Estimated by a model fitted to DFT

Within surrogate HSE06, a manganese atom occupying a hafnium site next to interstitial manganese in m-HfO2 (remark: shallow levels aren't counted) is found to have an energy of the +2/+1 transition above the valence band top of 2.18 eV. Within ML-predicted HSE06, a complex of Zr occupying one Al site and interstitial C at nearest-neighbour separation in wurtzite AlN (remark: shallow levels aren't counted) is found to have a transition level above valence band (-1/-2) of 5.58 eV. A complex of substitutional C on the Ti site and Hf occupying one Ti site at nearest-neighbour separation in rutile TiO2 [P42/mnm] was studied in ML-estimated HSE06 (remark: shallow levels aren't counted), where its 0/-2 thermodynamic level (from VBM) equals 3.09 eV. Within ML-estimated HSE06, rhenium at a lanthanum site paired with an oxygen vacancy in hexagonal La2O3 (remark: shallow levels aren't counted) is found to have a +5/+4 ionization level above the VBM of 1.6 eV. A nearest-neighbor pair of Ta replacing a Zr atom and Be replacing a Zr atom in HfZrO4 [Pc] (an ordered alloy) was studied in ML-estimated HSE06 (remark: shallow levels aren't counted), where its transition level above valence band (-1/-2) equals 5.1 eV. Within estimated HSE06, one Mo atom in place of a host Zr atom adjacent to Ca at a site normally held by Zr in monoclinic ZrO2 (remark: shallow levels aren't counted) is found to have a transition level above valence band (0/-1) of 3.17 eV. Within ML-predicted HSE06, Sn substituting for Zn and an interstitial Ni atom on neighbouring sites in wurtzite ZnO [P63mc] (remark: shallow levels aren't counted) is found to have a location of ε(+2/+1) above the valence band edge of 2.18 eV. Within estimated HSE06, K substituting for Ga adjacent to the Sn-on-Ga substitution in hexagonal GaN (remark: shallow levels aren't counted) is found to have a thermodynamic +2/+1 level above the valence band of 0.03 eV. Ag on Si's site next to P on Ge's site in zinc-blende SiGe [F-43m] (an ordered alloy) was studied in ML-predicted HSE06 (remark: shallow levels aren't counted), where its position of the 0/-1 level above the VBM equals 0.56 eV. Within ML-estimated HSE06, the nearest-neighbour configuration of one Ge atom in place of a host Si atom and an extra Cr atom between lattice sites in β-Si3N4 (remark: shallow levels aren't counted) is found to have a thermodynamic +3/+2 level above the valence band of 0.13 eV. Within ML-HSE06, a nearest-neighbor pair of a Sr_Al substitution and a Sn_Al substitution in θ-Al2O3 (remark: shallow levels aren't counted) is found to have a +2/+1 level relative to the VBM of 0.32 eV. A complex of substitutional S on the O sublattice and Si substituting for O in α-quartz SiO2 was studied in surrogate HSE06 (remark: shallow levels aren't counted), where its transition level above valence band (+2/+1) equals 2.68 eV.